Surrogate-model predictions

the cubic La2Sn2O7(100)/cubic HoN(100) interface was studied in ML-predicted r²SCAN+rVV10, where its work of separation equals 1.5 J/m².

the orthorhombic Ir3Si4(100)/hexagonal Ho(10-10) interface was studied in ML-predicted r²SCAN+rVV10, where its work of separation equals 4 J/m².

Within ML-predicted r²SCAN+rVV10, Fm-3m Rb2SnCl6(111) on P-62m CaAgAs(0001) is found to have a work of separation of 0.9 J/m².

Within ML-predicted r²SCAN+rVV10, the orthorhombic AlGaN2(010) [wurtzite (10-10)]/rhombohedral Y6WO12(01-12) interface is found to have a work of separation of 1.6 J/m².

Within ML-predicted r²SCAN+rVV10, the cubic Au(100)/hexagonal AuSn(10-10) interface is found to have a work of separation of 1.8 J/m².

Within ML-predicted r²SCAN+rVV10, the cubic Nb3Sn(110)/hexagonal Co(10-11) interface is found to have a work of separation of 4.2 J/m².

the cubic GaAs(100)/tetragonal AgIn5Se8(001) interface was studied in ML-predicted r²SCAN+rVV10, where its work of separation equals 1 J/m².

Within ML-predicted r²SCAN+rVV10, Pm-3m TiTc(110) on Cmce CoGe2(201) is found to have a work of separation of 4.1 J/m².

the hexagonal Co(0001)/tetragonal BaMoO4(101) interface was studied in ML-predicted r²SCAN+rVV10 (remark: this method failed a lab check: work of separation), where its work of separation equals 0.6 J/m².

the cubic YRh2(110)/cubic Li(110) interface was studied in ML-predicted r²SCAN+rVV10, where its work of separation equals 2.4 J/m².

the cubic V(100)/cubic CaO(100) interface was studied in ML-predicted r²SCAN+rVV10 (remark: this method failed a lab check: work of separation), where its work of separation equals 1.5 J/m².

the cubic HoHg(100)/monoclinic TaON(100) interface was studied in ML-predicted r²SCAN+rVV10 (remark: this method failed a lab check: work of separation), where its work of separation equals 3.2 J/m².

the orthorhombic CuSe2(010)/tetragonal AgGaSe2(101) interface was studied in ML-predicted r²SCAN+rVV10 (remark: this method failed a lab check: work of separation), where its work of separation equals 0.3 J/m².

Within ML-predicted r²SCAN+rVV10, the orthorhombic RuB2(100)/cubic Ta(100) interface is found to have a work of separation of 4.9 J/m².

Fm-3m ScSe(100) on Fd-3m Si(100) was studied in ML-predicted r²SCAN+rVV10 (remark: this method failed a lab check: work of separation), where its work of separation equals 2.1 J/m².

the tetragonal Ta4N5(001)/hexagonal VP(10-10) interface was studied in ML-predicted r²SCAN+rVV10, where its work of separation equals 1.4 J/m².

the cubic ThN(110)/hexagonal Yb3Si5(10-11) interface was studied in ML-predicted r²SCAN+rVV10, where its work of separation equals 1.8 J/m².

the tetragonal Ta2B(001)/cubic Au(100) interface was studied in ML-predicted r²SCAN+rVV10, where its work of separation equals 4.4 J/m².

the cubic Fe3Al(110)/orthorhombic Cr3C2(001) interface was studied in ML-predicted r²SCAN+rVV10, where its work of separation equals 4.9 J/m².

Ru(0001) on Mg-ended MgB2(0001) (aluminium diboride structure) was studied in ML-predicted r²SCAN+rVV10 (remark: this method has passed no lab check, and failed one on pairs that react), where its work of separation equals 3.6 J/m².

the hexagonal AlB2(0001)/orthorhombic LaBO3(101) interface was studied in ML-predicted r²SCAN+rVV10 (remark: this method failed a lab check: work of separation), where its work of separation equals 0.8 J/m².

P-43m Cu3VSe4(110) on Pnma YScO3(001) was studied in ML-predicted r²SCAN+rVV10, where its work of separation equals 1 J/m².

Within ML-predicted r²SCAN+rVV10, P-3m1 BaMg2As2(0001) on F-43m SiGe(110) is found to have a work of separation of 1 J/m².

Within ML-predicted r²SCAN+rVV10, P42/mnm CrO2(110) on P63/mcm Y5Ge3(10-10) is found to have a work of separation of 3.9 J/m².